## HfO2 with a CaRu overlayer, with 4.5 interfacial O atoms per nm²
ML-r2SCAN meta-GGA results
remark: a learned potential made the glass
unrelaxed interfacial separation energy per unit area: 3.0 J m-2

## SiO2 with a Sr3Lu overlayer
ML-r2SCAN meta-GGA results
remark: a learned potential made the glass
unrelaxed interfacial separation energy per unit area: 3.3 J m-2

## ZrO2 with a Ca3Ru overlayer
ML-r2SCAN meta-GGA results
remark: a learned potential made the glass
unrelaxed interfacial separation energy per unit area: 3.1 J m-2

## Al2O3 with a largely disordered BaW overlayer
ML-r2SCAN meta-GGA results
remark: a learned potential made the glass
unrelaxed interfacial separation energy per unit area: 2.6 J m-2

## crystalline WYC2 on amorphous HfO2 with 7 O/nm² between them
ML-r2SCAN meta-GGA results
remark: a learned potential made the glass
unrelaxed interfacial separation energy per unit area: 2.9 J m-2

## HfO2 with a PtSi overlayer
ML-r2SCAN meta-GGA results
remark: a learned potential made the glass
unrelaxed interfacial separation energy per unit area: 1.9 J m-2

## Sn3Pb on amorphous HfO2
ML-r2SCAN meta-GGA results
remark: a learned potential made the glass
unrelaxed interfacial separation energy per unit area: 0.4 J m-2

## HfO2 with a Si3Ni overlayer
ML-r2SCAN meta-GGA results
remark: a learned potential made the glass
unrelaxed interfacial separation energy per unit area: 1.9 J m-2

## Al2O3 with a largely disordered AuLa overlayer
ML-r2SCAN meta-GGA results
remark: a learned potential made the glass
unrelaxed interfacial separation energy per unit area: 3.2 J m-2

## Al2O3 with a RuAl overlayer
ML-r2SCAN meta-GGA results
remark: a learned potential made the glass
unrelaxed interfacial separation energy per unit area: 1.9 J m-2

## Al2O3 with a crystalline W3Rh overlayer
ML-r2SCAN meta-GGA results
remark: a learned potential made the glass
unrelaxed interfacial separation energy per unit area: 2.5 J m-2

## HfO2 with a RuRe overlayer
ML-r2SCAN meta-GGA results
remark: a learned potential made the glass
unrelaxed interfacial separation energy per unit area: 2.2 J m-2

## HfSiO4 with a crystalline TcW overlayer
ML-r2SCAN meta-GGA results
remark: a learned potential made the glass
unrelaxed interfacial separation energy per unit area: 1.7 J m-2

## HfSiO4 with a W3Mn overlayer
ML-r2SCAN meta-GGA results
remark: a learned potential made the glass
unrelaxed interfacial separation energy per unit area: 1.8 J m-2

## HfO2 with a crystalline PtTa overlayer
ML-r2SCAN meta-GGA results
remark: a learned potential made the glass
unrelaxed interfacial separation energy per unit area: 3.6 J m-2

## Al2O3 with an OsSi overlayer
ML-r2SCAN meta-GGA results
remark: a learned potential made the glass
unrelaxed interfacial separation energy per unit area: 1.4 J m-2

## RhSc on amorphous HfO2
ML-r2SCAN meta-GGA results
remark: a learned potential made the glass
unrelaxed interfacial separation energy per unit area: 3.4 J m-2

## FeAl on amorphous HfO2
ML-r2SCAN meta-GGA results
remark: a learned potential made the glass
unrelaxed interfacial separation energy per unit area: 2.1 J m-2

## ZrO2 with a RhNi overlayer
ML-r2SCAN meta-GGA results
remark: a learned potential made the glass
unrelaxed interfacial separation energy per unit area: 1.9 J m-2

## In3Mo on amorphous Al2O3
ML-r2SCAN meta-GGA results
remark: a learned potential made the glass
unrelaxed interfacial separation energy per unit area: 0.5 J m-2

## Al2O3 with a largely disordered CdZr overlayer
ML-r2SCAN meta-GGA results
remark: a learned potential made the glass
unrelaxed interfacial separation energy per unit area: 2.5 J m-2

## SiO2 with an Y3Re overlayer
ML-r2SCAN meta-GGA results
remark: a learned potential made the glass
unrelaxed interfacial separation energy per unit area: 3.0 J m-2

## HfO2 with a Cd3Zr overlayer
ML-r2SCAN meta-GGA results
remark: a learned potential made the glass
unrelaxed interfacial separation energy per unit area: 1.3 J m-2

## Al2O3 with a crystalline Zr3HfC4 overlayer
ML-r2SCAN meta-GGA results
remark: a learned potential made the glass
unrelaxed interfacial separation energy per unit area: 1.6 J m-2

## Ti3Sb on amorphous SiO2
ML-r2SCAN meta-GGA results
remark: a learned potential made the glass
unrelaxed interfacial separation energy per unit area: 0.8 J m-2

## HfO2 with a LaSb overlayer
ML-r2SCAN meta-GGA results
remark: a learned potential made the glass
unrelaxed interfacial separation energy per unit area: 2.0 J m-2

## HfO2 with a crystalline V3WN4 overlayer, with 4.5 interfacial O atoms per nm²
ML-r2SCAN meta-GGA results
remark: a learned potential made the glass
unrelaxed interfacial separation energy per unit area: 3.6 J m-2

## Al2O3 with a crystalline Sc overlayer, with 2 interfacial O atoms per nm²
ML-r2SCAN meta-GGA results
remark: a learned potential made the glass
unrelaxed interfacial separation energy per unit area: 4.3 J m-2

## Al2O3 with a crystalline Ti3Hf overlayer, with 4.5 interfacial O atoms per nm²
ML-r2SCAN meta-GGA results
remark: a learned potential made the glass
unrelaxed interfacial separation energy per unit area: 3.0 J m-2

## HfO2 with a PdNb overlayer
ML-r2SCAN meta-GGA results
remark: a learned potential made the glass
unrelaxed interfacial separation energy per unit area: 2.2 J m-2

## HfO2 with a crystalline Zr3Pb overlayer, with 7 interfacial O atoms per nm²
ML-r2SCAN meta-GGA results
remark: a learned potential made the glass
unrelaxed interfacial separation energy per unit area: 3.3 J m-2

## HfO2 with a crystalline Hf3CaN4 overlayer, with 4.5 interfacial O atoms per nm²
ML-r2SCAN meta-GGA results
remark: a learned potential made the glass
unrelaxed interfacial separation energy per unit area: 4.9 J m-2